Machine-learning estimates, not calculations

crystal  space group  case  theory  remark  result
Si  -  pair made of Sn on a lattice site and the vanadium interstitial  surrogate HSE06  -  binding energy for (Sn$_{Si}$-vanadium$_{i}$)$^{+2}$ formed from Sn$_{Si}^{0}$ + vanadium$_{i}^{+2}$ (> 0 is attractive) 0.13 eV
ZnO  -  pair made of C at the Zn position and Ga at the Zn position  ML-predicted HSE06  shallow levels aren't counted  E$_{CBM}$ - E(+1/+3) 0.71 eV
CuAu-I ordered In$_{0.5}$Ga$_{0.5}$As  P-4m2  pair made of P at the In position and Zn at the Ga position, alloy with ordered site occupancy  estimated HSE06  -  binding energy for (P$_{In}$-Zn$_{Ga}$)$^{+1}$ formed from P$_{In}^{+2}$ + Zn$_{Ga}^{-1}$ (> 0 is attractive) 0.6 eV
tungstenite (WS$_2$)  P6$_3$/mmc  pair made of Mn at the W position and N at the S position  estimated HSE06  -  binding energy for (Mn$_{W}$-N$_{S}$)$^{0}$ formed from Mn$_{W}^{+1}$ + N$_{S}^{-1}$ (> 0 is attractive) 0.58 eV
zircon (ZrSiO$_4$)  -  pair made of Mo at the Si position and the Ni interstitial  ML-HSE06  shallow levels aren't counted  E(0/+1) - E$_{VBM}$ 3.87 eV
c-BN  -  pair made of Cd at the B position and the O interstitial  ML-estimated HSE06  -  binding energy for (Cd$_{B}$-O$_{i}$)$^{+1}$ formed from Cd$_{B}^{+1}$ + O$_{i}^{0}$ (> 0 is attractive) 0.86 eV
sinoite (Si$_2$N$_2$O)  -  pair made of F at the O position and W at the Si position  surrogate HSE06  -  binding energy for (F$_{O}$-W$_{Si}$)$^{+1}$ formed from F$_{O}^{+1}$ + W$_{Si}^{0}$ (> 0 is attractive) 1.21 eV
β-Si$_3$N$_4$  -  pair made of Be at the Si position and Hf at the Si position  ML-HSE06  -  binding energy for (Be$_{Si}$-Hf$_{Si}$)$^{-2}$ formed from Be$_{Si}^{-2}$ + Hf$_{Si}^{0}$ (> 0 is attractive) 0.36 eV
α-Al2O3  R-3c  F on O's site next to interstitial C  ML-estimated HSE06  -  binding energy for (F$_{O}$-C$_{i}$)$^{-1}$ formed from F$_{O}^{+1}$ + C$_{i}^{-2}$ (> 0 is attractive) 1.89 eV
bixbyite In2O3  Ia-3  Ga on In's site next to a vacancy of O  ML-predicted HSE06  -  binding energy for (Ga$_{In}$-V$_{O}$)$^{+2}$ formed from Ga$_{In}^{0}$ + V$_{O}^{+2}$ (> 0 is attractive) 0.49 eV
monoclinic Ga$_2$O$_3$  -  pair made of an O antisite on the Ga site and the N interstitial  surrogate HSE06  -  binding energy for Fermi level at the host's own trapped hole's level (> 0 is attractive) 0.31 eV
monoclinic ZrO2  P21/c  N on O's site next to interstitial Cl  estimated HSE06  -  binding energy for (N$_{O}$-Cl$_{i}$)$^{0}$ formed from N$_{O}^{-1}$ + Cl$_{i}^{+1}$ (> 0 is attractive) 0.91 eV
α-quartz SiO2  P3221  F on O's site next to K on Si's site  surrogate HSE06  shallow levels aren't counted  E(−1/0) - E$_{VBM}$ 2.29 eV
bixbyite Sc$_2$O$_3$  -  diffusion of interstitial Bi, q=+3  ML-predicted r²SCAN  -  migration barrier 1.93 eV
hafnon (HfSiO$_4$)  -  pair made of Ag at the Hf position and N at the O position  ML-estimated HSE06  shallow levels aren't counted  E$_{CBM}$ - E(+2/+3) 6.27 eV
monoclinic HfO$_2$  P2$_1$/c  pair made of a Hf antisite on the O site and the N interstitial  ML-HSE06  -  binding energy for neutral pair from neutral constituents (> 0 is attractive) 4.59 eV
GaN  -  pair made of Ti at the Ga position and the Na interstitial  estimated HSE06  -  binding energy for Fermi energy at mid-gap (> 0 is attractive) -0.36 eV
AlAs  -  diffusion of interstitial I, q=-1  ML-estimated HSE06  -  migration barrier 1.25 eV
GaP  -  pair made of S at the P position and Se at the P position  ML-estimated HSE06  -  binding energy for (S$_{P}$-Se$_{P}$)$^{0}$ formed from S$_{P}^{+1}$ + Se$_{P}^{+1}$ + 2 e⁻ (> 0 is attractive) -0.23 eV
InGaZnO4  P2/m  B on Zn's site next to Zn on In's site, an ordered alloy  estimated HSE06  -  binding energy for Fermi energy at mid-gap (> 0 is attractive) 0.41 eV
molybdenite (MoS$_2$)  P6$_3$/mmc  pair made of Be at the Mo position and the O interstitial  ML-HSE06  -  binding energy for neutral pair from neutral constituents (> 0 is attractive) 0.97 eV
GaAs  -  vacancy-assisted diffusion of substitutional F on As sites, q=-1  ML-estimated HSE06  -  migration barrier 2.35 eV
InP  -  pair made of B at the In position and Cd at the In position  ML-HSE06  -  binding energy for (B$_{In}$-Cd$_{In}$)$^{-1}$ formed from B$_{In}^{0}$ + Cd$_{In}^{-1}$ (> 0 is attractive) 0.04 eV
rocksalt TaC  -  vacancy-assisted diffusion of substitutional Si on Ta sites  surrogate r²SCAN  -  migration barrier 4.53 eV